Read every value below as a machine-learned estimate of what the stated method would give, not as a calculation or measurement. Some random noise has been added.

For interstitial Hf next to interstitial O in diamond cubic Si (Fd-3m), the binding energy (positive if they attract) (between neutral defects) expected from ML-HSE06 hybrid DFT is 0.88 eV.
The film-substrate work of separation (including relaxation, with the impurity remaining on the surface where it is more stable) that ML-r2SCAN+rVV10 assigns to the Al3Sc(111)-on-Zr-terminated ZrB2(0001) interface carrying 4.4 atoms/nm² of O (remark: this method has passed no lab check, and failed one on pairs that react) is 2.5 J m-2.
In the case of the H_i defect at the interface that Ge(111) forms with La (remark: an idealized interface), the segregation energy (negative when the best interface site is more stable than a site inside the semiconductor) from ML-r2SCAN meta-GGA is -1.3 eV.
The ML-HSE06 hybrid DFT value of the binding energy (positive if they attract) (between neutral defects) for interstitial Cu next to interstitial Zn in cubic Y2O3 (Ia-3) is 1.01 eV.
Entry for an overlayer of Pt3Sn(111) on Pd-terminated PdCoO2(0001) with 5.6 atoms/nm² of C at the buried interface (remark: not checked against measurements): ML-r2SCAN meta-GGA relaxed separation work (lower of the values for leaving the impurity on the film or on the substrate) = about 3.0 J m-2.
Using ML-r2SCAN meta-GGA, we find that the segregation energy (final minus initial energy as the dopant leaves the semiconductor interior for the best interface site) for the Ag_i defect at an interface site in the ZrSi/Ge(100) stack (remark: an idealized interface) is -2.0 eV.
Here the work of separation (relaxed separated slabs minus the joined interface, per unit area, with the impurity on its preferred side) for the Fe(110)/MoB(112) boundary decorated with 1.0e15 P atoms per square centimetre (remark: not checked against measurements) is given by ML-r2SCAN meta-GGA as 2.22 J m-2.
For SnO2(101) coated with Ag(001), with 1/3 ML of S at the boundary (remark: this method failed a lab check: a work of adhesion's change between two substrates), we find the ML-r2SCAN+rVV10 relaxed separation energy per unit area to be 1.1 J m-2.
Next is the Al3Sc(111)/C49-type TiSi2(010) stack with 3.5 atoms of Cl per square nanometre between the layers (remark: not checked against measurements), where ML-r2SCAN meta-GGA puts the work of separation after relaxation at about 0.5 J m-2.
With exchange and correlation described by ML-HSE06 hybrid DFT, the binding energy (positive if they attract) (between neutral defects) for the W_Ge-S_i associate in diamond-cubic Ge is about 1.2 eV.
Q: What is the ML-r2SCAN meta-GGA interface segregation energy (referenced to the dopant inside the semiconductor, negative if the best interface site attracts it) for Sb occupying one Ge site at the junction of Ru (hcp) and Ge(100) (remark: an idealized interface)? A: -0.9 eV.
When F on S's site next to Ga on W's site in 2H-WS2 (P63/mmc) is treated with ML-HSE06 hybrid DFT, the binding energy (positive if they attract) (between neutral defects) is about 1.8 eV.
ML-HSE06 hybrid DFT | one Zn atom in an interstitial position attached to the Si4V cluster in germanium | sequential binding energy (energy with which the preformed neutral cluster holds one further neutral interstitial) | 4.63 eV
ML-r2SCAN meta-GGA bulk-to-interface segregation energy for an interstitial Ni atom placed at the Ti2In5-on-Si(100) interface (remark: an idealized interface): about -1.6 eV.
